Please note that all values here are machine-learned estimates of the indicated method's results, not actual calculations or measurements. Some random noise has been added.

The ML-estimated HSE06 interstitial trapping energy (energy before capture minus energy after, neutral charge states throughout) for silicon containing an interstitial Pd atom attached to a vacant site bordered by four Se in substitutional positions is 1.00 eV.
Here the neutral-pair binding energy (positive when the pair is more stable than its separate neutral parts) for one Mg atom in place of a host Ga atom and the V_P defect in adjacent positions in the zinc-blende GaP lattice is given by ML-estimated HSE06 as 2.5 eV.
What does ML-estimated HSE06 give for the defect-pair binding energy (all species neutral, positive for attraction) of the first-neighbour pair formed by interstitial Ti and substitutional Zn on the Si site in Si? about 2.1 eV.
The work of separation (relaxed, with the impurity staying on whichever surface gives the lower energy) obtained with ML-estimated r2SCAN+rVV10 for the RuAl(110)/rock salt-type NaCl(110) boundary decorated with F at an areal density of 11.0 nm^-2 (remark: this method failed a lab check: a work of adhesion's change between two substrates) is 0.5 J/m².
The binding energy (energy released when two neutral defects form a neutral pair) obtained with ML-estimated HSE06 for vanadium at an interstitial site immediately neighbouring a single Pd interstitial in ZnO (P63mc) is 1.68 eV.
In the ML-estimated r2SCAN+rVV10 description of ZnWO4(010) (wolframite structure) covered first with F at a coverage of 0.15 ML and then with Pd(111) (remark: this method failed a lab check: a work of adhesion's change between two substrates), the film-substrate work of separation (including relaxation, with the impurity remaining on the surface where it is more stable) is about 1.1 J/m².
[ML-estimated r2SCAN+rVV10] The relaxed adhesion energy (work per area to split the interface, minimized over which surface keeps the impurity) for the In(101)/Mo2C(111) (ζ-Fe2N structure) boundary decorated with 12.2 atoms/nm² of S (remark: this method has passed no lab check, and failed one on pairs that react) is 1.6 J/m2.
If ML-estimated r2SCAN is used for an interstitial Pt atom located at the Si(001)/ZrGe boundary (remark: an idealized interface), the resulting dopant segregation energy (positive if the dopant prefers the semiconductor interior to every interface site) is about -2.8 eV.
The value we adopt for the ML-estimated HSE06 neutral-state binding energy of Sn at a site normally held by Si directly beside an extra Nb atom between lattice sites in SiGe, ordered as zinc blende (the real alloy is random) is about -0.01 eV.
